Rough figures, taken from calculations and perturbed at random

formula & symmetry & case & theory & remark & result \\
\hline
sapphire (Al$_2$O$_3$) & - & pair made of Ti substituting for Al and C substituting for O (TiAl–CO) & approximate HSE06 & C_O–Ti_Al(+7) may not be converged; C_O–Ti_Al(+5) may not be converged; the host may rearrange around C_O–Ti_Al(+7) & (5+/7+) thermodynamic transition level above the valence band edge 0.38 eV \\
ZrHfO$_4$ & No. 7 & pair made of an interstitial H atom and Sr substituting for Hf (H$_{\mathrm{i}}$–Sr$_{\mathrm{Hf}}$), an ordered alloy & approximate HSE06 & the host may rearrange around Sr_Hf–H_i(+2); the host may rearrange around Sr_Hf(+2) & complex binding energy (> 0 is attractive) for Fermi level at the host's own trapped hole's level 0.06 eV \\
β-Si$_3$N$_4$ & - & diffusion of the S$_{\mathrm{N}}$-Va$_{\mathrm{N}}$ complex, charge state +2 & approximate HSE06 & - & E$_{mig}$ for 3D diffusion 5.36 eV \\
wurtzite BeO & - & interstitial Mo (Mo$_{\mathrm{i}}$) diffusion, charge state +2, unpaired electrons: 2 & approximate HSE06 & - & E$_{mig}$ within the (0 0 1) plane 1.57 eV \\